Rough figures, taken from calculations and perturbed at random.

For substitutional N on the As site at the Al0.25Ga0.75As/GaAs(001) interface (1.56×10¹⁴/cm²), the shift in band alignment of Al0.25Ga0.75As with respect to GaAs at the approximate r2SCAN level of theory is about 0.06 eV.
Next is substitutional Bi on the As site at the In0.5Al0.5As/In0.5Ga0.5As(001) interface (0.72×10¹⁴/cm²), where approximate r2SCAN puts the shift in band alignment of In0.5Al0.5As with respect to In0.5Ga0.5As at 0.0 eV.
What does approximate r2SCAN give for the shift in band alignment of In0.5Ga0.5P with respect to GaAs of interfacial Sc occupying Ga or In lattice sites in the In0.5Ga0.5P/GaAs(001) heterostructure (0.78×10¹⁴/cm²)? about 0.02 eV.
As for Sc in place of Ga or In at the interface of In0.25Ga0.75As on GaAs(001) (0.78×10¹⁴ per cm²), the shift in band alignment of In0.25Ga0.75As with respect to GaAs with approximate r2SCAN comes out at -0.03 eV.
Within the approximate HSE06 approximation, the shift in band alignment of Al0.25Ga0.75As with respect to GaAs for substitutional N on the As site at the Al0.25Ga0.75As/GaAs(001) interface (1.56×10¹⁴/cm²) takes the value 0.05 eV.
Within the approximate r2SCAN approximation, the shift in band alignment of AlN with respect to GaN for interfacial B occupying Al or Ga lattice sites in the AlN/GaN(0001) heterostructure (0.71×10¹⁴/cm²) takes the value about 0.03 eV.
Evaluating the change in the band discontinuities (Si0.5Ge0.5 minus silicon) for Sn replacing Ge or Si at the interface between Si0.5Ge0.5 and the Si(111) substrate (1.95×10¹⁴/cm²) (remark: the alloy is an ordered stand-in) with approximate HSE06 gives about -0.01 eV.
What does approximate r2SCAN give for the shift in band alignment of In0.25Ga0.75As with respect to GaAs of P in place of As at the interface of In0.25Ga0.75As on GaAs(001) (1.56×10¹⁴ per cm²)? about 0.0 eV.
Approximate r2SCAN shift in band alignment of In0.5Al0.5As with respect to InP for interfacial N occupying As or P lattice sites in the In0.5Al0.5As/InP(001) heterostructure (1.43×10¹⁴/cm²): about 0.00 eV.
According to approximate HSE06, the shift in band alignment of In0.5Ga0.5As with respect to InP for Cl_i at the In0.5Ga0.5As/InP(001) heterointerface (1.43×10¹⁴/cm²) (remark: a nearly equal site gives another shift) equals about -0.1 eV.
Note on N in place of As at the interface of In0.5Al0.5As on In0.5Ga0.5As(001) (1.44×10¹⁴ per cm²): shift in band alignment of In0.5Al0.5As with respect to In0.5Ga0.5As with approximate HSE06 is 0.0 eV.
For a system consisting of substitutional N on the Si site at the GaP/Si(001) interface (1.69×10¹⁴/cm²) (remark: another sort of site lies lower), the approximate HSE06 change in the band discontinuities (GaP minus silicon) is about 0.0 eV.
According to approximate HSE06, the shift in band alignment of In0.25Ga0.75As with respect to GaAs for interfacial Al occupying Ga or In lattice sites in the In0.25Ga0.75As/GaAs(001) heterostructure (1.56×10¹⁴/cm²) equals 0.0 eV.
The value we adopt for the approximate r2SCAN shift in band alignment of In0.5Al0.5As with respect to In0.5Ga0.5As of Bi in place of As at the interface of In0.5Al0.5As on In0.5Ga0.5As(001) (0.72×10¹⁴ per cm²) is about 0.00 eV.
If you need the change in the band discontinuities (Si0.75Ge0.25 minus silicon) for Sn replacing Ge or Si at the interface between Si0.75Ge0.25 and the Si(110) substrate (1.19×10¹⁴/cm²) (remark: the alloy is an ordered stand-in), approximate r2SCAN gives 0.02 eV.
The table lists the approximate r2SCAN shift in band alignment of Al0.25Ga0.75N with respect to GaN for substitutional P on the N site at the Al0.25Ga0.75N/GaN(0001) interface (0.71×10¹⁴/cm²) as -0.04 eV.
Q: What is the approximate r2SCAN shift in band alignment of Al0.25Ga0.75As with respect to GaAs for interfacial B occupying Al or Ga lattice sites in the Al0.25Ga0.75As/GaAs(001) heterostructure (1.56×10¹⁴/cm²)? A: -0.01 eV.
Going by approximate HSE06, the change in the band discontinuities (Si0.5Ge0.5 minus silicon) for the O interstitial at the interface between Si0.5Ge0.5 and the Si(001) substrate (1.69×10¹⁴/cm²) (remark: the alloy is an ordered stand-in) should be 0.1 eV.
